Machine-learning estimates, not calculations

Crystal & Symmetry & Case & Theory & Result \\
\hline
alpha-GaN & - & Cl–O defect pair (Cl_N–O_i) & estimated HSE06 hybrid DFT & E_bind for (Cl_N–O_i)^•• from Cl_N^•• + O_i^× (energy released on pairing) 0.08 eV \\
zinc-blende InP & F-43m, cubic & Al–Li defect pair (Al_In–Li_i) & ML-HSE06 hybrid DFT & E_bind for (Al_In–Li_i)^• from Al_In^× + Li_i^• (energy released on pairing) -0.06 eV \\
m-ZrO2 & - & C–Lu defect pair (C_O–Lu_Zr) & ML-estimated HSE06 hybrid DFT & E_bind for (C_O–Lu_Zr)^× from C_O^• + Lu_Zr′ (energy released on pairing) 0.42 eV \\
4H-SiC & - & Sb incorporated on the C sublattice complexed with vanadium incorporated on the Si sublattice & estimated HSE06 hybrid DFT & E_bind for (Sb_C–vanadium_Si)^× from Sb_C^• + vanadium_Si′ (energy released on pairing) 1.27 eV \\
ZB GaAs & - & W incorporated on the Ga sublattice complexed with vanadium at an interstitial site & ML-predicted HSE06 hybrid DFT & E_bind for (W_Ga–vanadium_i)^× from W_Ga^× + vanadium_i^× (energy released on pairing) 1.08 eV \\
2H-AlN & - & Sb–C defect pair (Sb_Al–C_i) & ML-predicted HSE06 hybrid DFT & E_bind for (Sb_Al–C_i)^••• from Sb_Al^•• + C_i^• (energy released on pairing) -1.14 eV \\
cubic Y2O3 & Ia-3, cubic & Sb–Zn defect pair (Sb_Y–Zn_Y) & estimated HSE06 hybrid DFT & E_bind for (Sb_Y–Zn_Y)^••• from Sb_Y^•• + Zn_Y^• (energy released on pairing) 0.13 eV \\
bixbyite In2O3 & Ia-3 & Ta on In's site next to interstitial N & ML-predicted HSE06 hybrid DFT & E_bind for (Ta_In–N_i)^••• from Ta_In^•• + N_i^• (energy released on pairing) -0.44 eV \\
rutile GeO2 & - & As–La defect pair (As_Ge–La_Ge) & estimated HSE06 hybrid DFT & E_bind for neutral pair from neutral constituents (energy released on pairing) 3.62 eV \\
monoclinic Ga2O3 & - & Fe–Na defect pair (Fe_Ga–Na_Ga) & ML-HSE06 hybrid DFT & E_bind for Fermi level at the host's own trapped hole's level (energy released on pairing) 0.2 eV \\
monoclinic InGaZnO4 & P2/m, monoclinic & Be–Ti defect pair (Be_In–Ti_Zn), chemically ordered alloy & estimated HSE06 hybrid DFT & E_bind for Fermi energy at the conduction band edge (energy released on pairing) 0.8 eV \\
monoclinic HfO2 & P21/c & K on Hf's site next to interstitial F & ML-predicted HSE06 hybrid DFT & E_bind for (K_Hf–F_i)^× from K_Hf^× + F_i^× (energy released on pairing) 1.85 eV \\
sphalerite (ZnS) & - & Li–C defect pair (Li_Zn–C_i) & surrogate HSE06 hybrid DFT & E_bind for Fermi energy at mid-gap (energy released on pairing) 0.52 eV \\
h-BN & - & Sn–Zr defect pair (Sn_B–Zr_B) & estimated HSE06 hybrid DFT & E_bind for (Sn_B–Zr_B)′ from Sn_B′ + Zr_B^× (energy released on pairing) 1.13 eV \\
α-Al2O3 & - & Ga–Li defect pair (Ga_Al–Li_i) & ML-predicted HSE06 hybrid DFT & E_bind for neutral pair from neutral constituents (energy released on pairing) 1.21 eV \\
anatase TiO2 & - & Al incorporated on the Ti sublattice complexed with vanadium at an interstitial site & surrogate HSE06 hybrid DFT & E_bind for (Al_Ti–vanadium_i)^• from Al_Ti′ + vanadium_i^•• (energy released on pairing) 0.51 eV \\
hexagonal La2O3 & - & In–Ti defect pair (In_La–Ti_La) & ML-estimated HSE06 hybrid DFT & E_bind for (In_La–Ti_La)^• from In_La^× + Ti_La^• (energy released on pairing) 0.29 eV \\
MgO & Fm-3m & Al on Mg's site next to Hf on Mg's site & ML-HSE06 hybrid DFT & E_bind for (Al_Mg–Hf_Mg)^•• from Al_Mg^• + Hf_Mg^• (energy released on pairing) -0.3 eV \\
β-Si3N4 & - & La–K defect pair (La_Si–K_i) & ML-estimated HSE06 hybrid DFT & E_bind for Fermi energy at the valence band edge (energy released on pairing) 0.16 eV \\
2H-MoS2 & P63/mmc & Ga on Mo's site next to interstitial F & ML-estimated HSE06 hybrid DFT & E_bind for (Ga_Mo–F_i)′′′ from Ga_Mo′′ + F_i′ (energy released on pairing) -0.59 eV \\
diamond cubic Si & Fd-3m & Pd on Si's site next to interstitial Cr & ML-estimated HSE06 hybrid DFT & E_bind for neutral pair from neutral constituents (energy released on pairing) 1.64 eV \\
diamond-cubic Ge & Fd-3m & Te on Ge's site next to a vacancy of Ge & surrogate HSE06 hybrid DFT & E_bind for neutral pair from neutral constituents (energy released on pairing) 3.06 eV \\
monoclinic ordered Hf0.5Zr0.5O2 & Pc, monoclinic & In–La defect pair (In_Hf–La_Hf), chemically ordered alloy & ML-HSE06 hybrid DFT & E_bind for neutral pair from neutral constituents (energy released on pairing) 0.93 eV \\
zinc-blende Si0.5Ge0.5 & - & As–N defect pair (As_Ge–N_Ge), chemically ordered alloy & ML-predicted HSE06 hybrid DFT & E_bind for neutral pair from neutral constituents (energy released on pairing) 0.93 eV \\